Rough figures, taken from calculations and perturbed at random.

For reference, the approximate PBE0 transition level ε(2−/−) measured from the VBM for Ta on Zr's site next to interstitial O in monoclinic ZrO2 (P21/c) (remark: Ta_Zr–O_i(-2) is lower with its parts further apart) is 5.97 eV.
System: Be_Al, Be_Ga or Be_In at the In0.5Al0.5P/In0.5Ga0.5P(001) interface (1.55×10¹⁴ cm⁻²); functional: approximate HSE06 hybrid DFT; E(solute at interface) − E(solute in bulk In0.5Ga0.5P): about 0.04 eV.
Checked the approximate HSE06 hybrid DFT binding energy of the complex for neutral pair from neutral constituents (positive means attraction) for the V_La–H_i pair in rhombohedral AlLaO3 (remark: the host may rearrange around v_La–H_i(0)) and got about 6.54 eV.
For a system consisting of interstitial Pt diffusion in monoclinic Al2O3 (No. 12, θ-phase, 2+ charge state), the approximate r2SCAN meta-GGA barrier to migration in the [0 1 0] direction is 1.30 eV.
Question: For the C-for-Si substitution on the amorphous side of the Ti0.50(Si,Ge)0.50/Si0.5Ge0.5 junction (sample 12, site 6, local environment: 4 Ti, 1 Ge, 1 Si), what is the segregation energy with respect to a bulk site in approximate HSE06 + SOC? Answer: -0.61 eV.
Here the binding energy of the complex for Fermi level at the host's own trapped hole's level (positive means attraction) for the Sr_Hf–Zr_Hf pair in monoclinic HfO2 (remark: the host may rearrange around Sr_Hf–Zr_Hf(+2); the host may rearrange around Sr_Hf(+2)) is given by approximate HSE06 hybrid DFT as -0.47 eV.
